Estimates for ideal, clean interfaces

Formula	Method	Remark	Work of separation W_sep [J m-2]
R-3 Mo3Te4(10-11) on Cmcm Nb2B3(010)	ML-r2SCAN+rVV10	-	2.29
WN (101̄0) deposited on YPO₄ (100)	ML-r2SCAN+rVV10	this method failed a lab check: work of separation	0.67
TiGe₂ (010) deposited on TiTe₂ (0001)	ML-r2SCAN+rVV10	-	0.55
YZn (111) deposited on SiO₂ (101) [P4₁2₁2]	ML-r2SCAN+rVV10	this method failed a lab check: work of separation	3.03
Nb₂C (100) deposited on Mo (110)	ML-r2SCAN+rVV10	-	3.81
K₂Te (110) deposited on Ga₇Te₁₀ (011̄2)	ML-r2SCAN+rVV10	-	0.59
P6/mmm HfB2(11-20) on P-6m2 WC(10-10)	ML-r2SCAN+rVV10	-	4.48
MoGe₂ (100) deposited on Rh (100)	ML-r2SCAN+rVV10	-	4.27
Ag (001) in contact with B-terminated aluminium diboride-type MgB₂ (0001)	ML-r2SCAN+rVV10	this method has passed no lab check, and failed one on pairs that react	2.73
rhombohedral CuAlO₂ (011̄2) deposited on DyCl₃ (010)	ML-r2SCAN+rVV10	-	0.36
CuAu (101) in contact with Al-terminated γ-LiAlO2-type LiAlO₂ (101)	ML-r2SCAN+rVV10	this method failed a lab check: a work of adhesion's change between two substrates	1.17
ScAl₃ (100) deposited on Li₃NbO₄ (100)	ML-r2SCAN+rVV10	this method failed a lab check: work of separation	1.7
Mo (110) in contact with scheelite-type SrMoO₄ (001)	ML-r2SCAN+rVV10	this method failed a lab check: a work of adhesion's change between two substrates	1.52
PdSi (101) deposited on Cs₂S (001)	ML-r2SCAN+rVV10	this method failed a lab check: work of separation	0.8
LuRh₂ (100) deposited on Nb₃Sn (100)	ML-r2SCAN+rVV10	-	4.89
PtSi (100) deposited on Li₂Te (111)	ML-r2SCAN+rVV10	this method failed a lab check: work of separation	0.79